Surrogate-model predictions

| formula | theory | remark | work of separation W_sep [J/m2] |
|---|---|---|---|
| Ru2B3 (10-11) (P63/mmc)/PtGeSe (010) (Pca21) stack | estimated r²SCAN+rVV10 | this method failed a lab check: work of separation | 1.89 |
| CuSe2 (010) (Pnnm)/LuIr2 (110) (Fd-3m) stack | estimated r²SCAN+rVV10 | - | 2.99 |
| SrRuO3 (010) (Pnma)/SrHg (100) (Pm-3m) stack | estimated r²SCAN+rVV10 | - | 4.19 |
| YSi2 (001) (I41/amd)/NbRh3 (111) (Pm-3m) stack | estimated r²SCAN+rVV10 | - | 4.02 |